# Predictions of a model fitted to DFT for materials that may not exist (not simulated directly)

amorphous Ga17Ge8Te75 was studied in ML-r²SCAN+D3 (remark: a learned potential made the glass), where its estimated band gap (tail states excluded) equals 0.95 eV.

GaTlCs6As4 (P2_1/m, #11) was studied in ML-G0W0 with spin-orbit coupling, where its estimated band gap Eg equals 1.53 eV.

NaMo6Cl13 (P-1) was studied in ML-r²SCAN+U, where its hole mass equals 15.4 mₑ.

GdSi2 on 4H-SiC(0001) was studied in ML-r²SCAN with HSE06 band edges (remark: this method failed a lab check; 4f levels left out), where its Schottky barrier Φn equals 1.08 eV.

CsFeSe2O8 (P-3m1, #164) was studied in ML-r²SCAN+U and HSE06, where its ε(0) equals 7.8.

Within ML-r2SCAN, In2Rh2La (I4/mmm, #139) is found to have an electron-phonon resistivity at 300 K of 27.2 μΩ cm.

Na4Ta3NbO12 (R3) was studied in ML-r2SCAN, where its hole mass equals 4.2 mₑ.

Within ML-r²SCAN+rVV10 with HSE06 band edges, the Al (110)/monolayer α-In2Se3 (tetrahedral In down) junction (remark: this method failed a lab check) is found to have a Schottky barrier Φn of 0.15 eV.

The (110) surface of AuPdSi2 (Pmc21) was studied in an ML model of the study of adsorption in HSE06+D4 (starting from r²SCAN's structures), where its H2O adsorption energy (HSE06+D4) equals -0.71 eV.

Within ML-r2SCAN, Zn2MoSc (Fm-3m, #225) is found to have a rigidity modulus of 42.6 GPa.

Within an ML model of the study of adsorption in HSE06+D4 (starting from r²SCAN's structures), the (100) surface of In3Te4 (I-43m) is found to have a sulfur adsorption energy E_ads at the HSE06-D4 level of 0.13 eV.

Ca3Cr3Cu2Te3Pd3 (P3m1, #156) was studied in ML-r2SCAN, where its estimated band gap Eg equals 0.00 eV.

Within ML-r2SCAN, the (110) surface of La4Y3Mg (P4/mmm) is found to have a surface energy σ of 0.85 J/m2.

Within ML-r2SCAN, a (011) slab of SnCa2Te4 (P2_1/c, #14) is found to have a CO adsorption energy (r2SCAN) of -0.47 eV.

the rock-salt TbTe (100)/cubic BaO (100) contact, lattice match 2 was studied in ML-r²SCAN+rVV10 with HSE06 band edges (remark: this method failed a lab check; 4f levels left out), where its Schottky barrier Φn equals -0.04 eV.

A neutral vacancy on the oxygen sublattice in Ni2K3IO9 (P6_3/mmc, #194) (μ_O at the O-rich limit) was studied in ML-r²SCAN+U, where its E_f equals 0.92 eV.

Within ML-r²SCAN with HSE06's shift, amorphous Cu44Ti33Nb23 oxide (remark: a learned potential made the glass; this method failed a lab check) is found to have an estimated Tauc-plot optical bandgap of 3.79 eV.

Ca8RhAg2 (C2/m) was studied in ML-r2SCAN, where its plasma frequency ωp equals 2.79 eV.

Within ML-r2SCAN, WSc2N2 (C2/c, #15) is found to have an estimated band gap Eg of 0.00 eV.

A (114) slab of PtRhMg2 (P4/mmm, #123) was studied in ML-r2SCAN, where its surface energy σ equals 1.77 J/m2.

amorphous Si0.66Ti0.34OxNy (N/(N+O) = 0.11) was studied in ML-HSE06 (remark: a learned potential made the glass), where its estimated Eg including tail states equals 3.58 eV.

Within ML-r2SCAN, Al and Bi on each other's sites in Nb5AlBi2 (I4/mcm) (charge: 0) is found to have an E_f (close antisite pair) of 0.68 eV.

CoCr4MnTiO10 (P4_122, #91) was studied in ML-r²SCAN+U, where its estimated band gap Eg equals 1.83 eV.

C14H15NO2 (P-1, #2) was studied in ML-r²SCAN+rVV10, where its formation enthalpy equals -0.15 eV per atom.